Estimates from a network trained on simulations.

Task: estimate the ML-r2SCAN+rVV10 result for 4H SiC(0001)A with a trigonal MgBr₂(0001) overlayer (remark: this method failed a lab check).
Answer: work of separation (WoS) 0.32 J/m²